- BaMg2O3 in Immm: ML-DFT (r2SCAN) static k value 15.1
- SbPS4 (antimony thiophosphate) in C2221, (011) slab: ML-r2SCAN+rVV10 ionization potential (IP) 6.21 eV
- CdPSe3 bilayer: ML-r2SCAN+rVV10 (remark: this method failed a lab check) work of separation 0.249 J/m^2
- amorphous Hf0.57Al0.25Si0.18OxNy (N/(N+O) = 0.44): ML-r2SCAN+rVV10 (remark: a learned potential made the glass) material density 7.41 g/cc
- (110) Cs2HfI2Br4 surface in I4/mmm, from the bulk band edges: ML-r2SCAN+rVV10 ionization potential (IP) 6.41 eV
- Na15Mg4Al7Sn4O30 in C2, F on O's site: an ML model of the study of a defect (r2SCAN, against HSE06's band edges) (remark: further charges may be stable) mid-gap defect formation energy in the most favourable chemical-potential limit 0.42 eV
- LaAl0.5In0.5O3/La0.5Bi0.5GaO3 on PrScO3(001): an ML model of a dielectric-dependent hybrid with spin–orbit coupling (remark: this method failed a lab check) E_v(LaAl0.5In0.5O3) - E_v(La0.5Bi0.5GaO3) -0.69 eV
- a-SiO2/Be3Hf interface: ML-DFT (r2SCAN) (remark: a learned potential made the glass; this method failed a lab check) Φ_m,eff 3.84 eV
- Pd3Sn4 in C2/m: ML-DFT (r2SCAN) plasma frequency 5.31 eV
- (310) MgAl surface in I41/amd: ML-DFT (r2SCAN) vacuum work function 3.80 eV
- In0.3125Al0.6875P/Hg0.5Zn0.3125Cd0.0625Mg0.125S on Zn0.625Cd0.375Se(001): ML-HSE06 with spin–orbit coupling (remark: this method failed a lab check) E_c(Hg0.5Zn0.3125Cd0.0625Mg0.125S) - E_c(In0.3125Al0.6875P) -0.81 eV
- KPbYPd2O8 in Cc: ML-DFT (r2SCAN) modulus of rigidity 42.6 GPa